ML-r2SCAN + spin-orbit coupling predicts that CsMnHF6 (space group F-43m) has a r2SCAN band gap with spin-orbit coupling of 2.97 eV.